Estimates from a network trained on simulations for known or invented materials (not first-principles results):

ML-r²SCAN+rVV10 run on Pbam PbZrO3(001) on Ibam Ba2ZnAs2(010) (remark: this method failed a lab check) finished: ideal work of separation = 1.3 J/m2
ML-r²SCAN+rVV10 run on I4/mmm In(001) on Cm B4C(010) (remark: this method failed a lab check) finished: ideal work of separation = 2.6 J/m2
ML-r²SCAN+rVV10 run on Pnma NiSi(111) on Fm-3m Pd(111) (remark: this method failed a lab check) finished: ideal work of separation = 4.2 J/m2
ML-r²SCAN+rVV10 run on Cmc21 SrBi2Ta2O9 (100) grown on C2/c BiVO4 (010) (remark: this method failed a lab check) finished: ideal work of separation = 1.6 J/m2